Machine-learning estimates, not calculations

α-Al2O3, Ga on the Al sublattice and a single Sc atom replacing Al side by side by surrogate HSE06 (remark: shallow levels aren't counted) → 0/-2 ionization level above the VBM 7.22 eV
monoclinic HfO2, Be replacing a Hf atom paired with a Ti_Hf substitution by ML-estimated HSE06 (remark: shallow levels aren't counted) → thermodynamic charge transition level (-2/-3) from the valence band 4.26 eV
wurtzite AlN [P63mc], empty N lattice site and the N vacancy on neighbouring sites by ML-predicted HSE06 (remark: shallow levels aren't counted) → transition level for +2/+1 relative to the VBM 3.36 eV
romarchite (SnO), N on O's site next to Si on O's site by estimated HSE06 (remark: shallow levels aren't counted) → +4/+3 level relative to the VBM 0.05 eV
HfZrO4 [Pc], Ca on Zr's site next to Y on Zr's site, an ordered alloy by surrogate HSE06 (remark: shallow levels aren't counted) → ε(+1/0) above the valence band maximum 0.61 eV
monoclinic ZrO2, one N atom in place of a host O atom immediately neighbouring the Zn_Zr substitutional defect by ML-HSE06 (remark: shallow levels aren't counted) → transition level above valence band (+5/+3) 0.61 eV
ZnTe [F-43m], nearest-neighbor pair of a V_Te vacancy and bromine at a tellurium site by ML-predicted HSE06 (remark: shallow levels aren't counted) → (+3/+1) level measured from the valence band maximum 0.71 eV
bixbyite In2O3, Mo on In's site next to interstitial Li by surrogate HSE06 (remark: shallow levels aren't counted) → thermodynamic charge transition level (+3/+2) from the valence band 1.99 eV